Calculated results with some random noise added

The nearest-neighbour configuration of S substituting for O and C substituting for O in monoclinic HfO2 (space group P21/c) was studied in approximate HSE06 (remark: C_O–S_O(+6) may not be converged; C_O–S_O(+4) may not be converged; a level of C_O–S_O may be missing), where its CBM-referenced depth of ε(+6/+4) equals 3.01 eV.